formula  symmetry  system  theory  remark  result
Pm-3m ErMg(110)/Pnma ScAlO3(001) interface  -  -  ML-r2SCAN+rVV10 with HSE06 band edges  this method failed a lab check; 4f levels left out  electron barrier 2.0 eV
AgInGeS4  I-4  -  ML-HSE06  -  electronic permittivity 5.4
film of P63/m Ca5P3O12F(0001) on I-42d AgInTe2(110)  -  -  ML-r2SCAN+rVV10 with HSE06 band edges  -  valence offset (film less substrate) -3.0 eV
MgW electrode on a-HfO2  -  -  ML-r2SCAN  a learned potential made the glass; this method failed a lab check  effective work function 3.3 eV
tetragonal NaSrP (111) surface  P4/nmm  -  ML-r2SCAN  -  surface energy 0.6 J/m2
Nb(100)–1L SnSe2 interface  -  -  ML-r2SCAN+rVV10  -  unrelaxed work of separation 7.0 J/m²
triclinic CaSn2F6  P-1  La_{Ca}  ML-r2SCAN+rVV10 with HSE06 band edges  further charges may be stable  transition level above valence band (+1/0) 3.3 eV
tetragonal Al3Ta3Zn4  P4/mmm  -  ML-r2SCAN  -  shear modulus 80 GPa
TiC(100)–1L WSSe (Se side down) interface  -  -  ML-r2SCAN+rVV10 with HSE06 band edges  this method failed a lab check  electron barrier 1.2 eV
monolayer WS2 on Y(0001)  -  -  ML-r2SCAN+rVV10  -  unrelaxed work of separation 1.8 J/m²
monoclinic Zr(C2O4)2·4H2O  C2/c  -  ML-HSE06  -  estimated band gap 4.8 eV
trigonal W2S5  P3m1  -  ML-r2SCAN+rVV10  -  energy of formation -0.7 eV/atom
a-Ni-Ta-P (24 at.% Ta and 15 at.% P, balance Ni)  -  -  ML-r2SCAN  a learned potential made the glass  density 11.2 g/cm³
non-crystalline La25.2Si10.2Al3.9O53.3N7.3  -  -  ML-HSE06  a learned potential made the glass  estimated gap with tail states 4.4 eV
film of P3121 GeO2(10-11) on R3m BaTiO3(11-20), lattice match 2  -  -  ML-r2SCAN+rVV10 with HSE06 band edges  -  valence offset (film less substrate) -1.6 eV
monoclinic Ba7MgAl6Zn9In3  C2/c  -  ML-r2SCAN, from the Fermi surface  -  mean plasma frequency 2.3 eV
Sc6Mn2Se4O7  I-42m  Sc and Mn on each other's sites, charge: 0  ML-r2SCAN  -  energy to exchange two nearby atoms 1.3 eV
triclinic Ca13Ti3Te9O46  P-1  -  ML-r2SCAN  -  static permittivity 19
amorphous Ge22Sb14Te64  -  -  an ML model of a learned potential  -  density 5.6 g/cm³
K4Ni3Ag2S3  R-3m  neutral S vacancy, S-rich  ML-r2SCAN  -  defect formation energy 4.1 eV
Bi(0001)–1L α-In2Se3 (octahedral In down) interface  -  -  ML-r2SCAN+rVV10  -  unrelaxed work of separation 0.3 J/m²
monoclinic Hf4ZrCo6 (131) surface  C2/m  -  ML-r2SCAN  -  work function 4.0 eV
monoclinic Mg4Zn3CdHgS9  P2  -  ML-r2SCAN+rVV10  -  shear modulus 22 GPa
amorphous SiO2/HfO2 gate stack with 10.9×10¹⁴ cations/cm² in its 50% Ga–50% In oxide dipole layer  -  -  ML-r2SCAN  a learned potential made the glass; this method failed a lab check; the HfO2 is largely crystalline  threshold shift -0.04 V